Surrogate-model predictions

A W-on-Hf substitution adjacent to a Si-on-O substitution (WHf–SiO) in baddeleyite-type HfO$_{2}$ was studied in estimated hybrid DFT (HSE06), where its E$_{b}$ (positive means attraction) for (Si$_{\mathrm{O}}$-W$_{\mathrm{Hf}}$)$^{6+}$ from Si$_{\mathrm{O}}^{4+}$ + W$_{\mathrm{Hf}}^{2+}$ equals -0.76 eV.
Within estimated hybrid DFT (HSE06), an O-on-Si substitution adjacent to a F-on-C substitution (OSi–FC) in 4H-SiC (space group P6$_{3}$mc) is found to have an E$_{b}$ (positive means attraction) for (F$_{\mathrm{C}}$-O$_{\mathrm{Si}}$)$^{+}$ from F$_{\mathrm{C}}^{+}$ + O$_{\mathrm{Si}}^{0}$ of 3.15 eV.